According to an ML model of a learned potential, (La2O3)0.518(Y2O3)0.237(SiO2)0.246 glass has a ρ of 5.43 g/cm^3.
At the ML-r2SCAN+rVV10 level, a tetragonal KAlF4(001)/hexagonal WC(10-10) stack (remark: this method failed a lab check) shows a work of separation W_sep of 0.26 J/m².
At the ML-r2SCAN on a learned potential's paths level, migration of the Ca vacancy in burnt lime in I4/mmm (ion charge: 2, path: the easiest) shows a migration barrier of 1.43 eV.
At the ML-r2SCAN+rVV10 level, a hexagonal PdTe(10-10)/hcp Os(0001) stack (remark: this method failed a lab check) shows a work of separation W_sep of 2.49 J/m².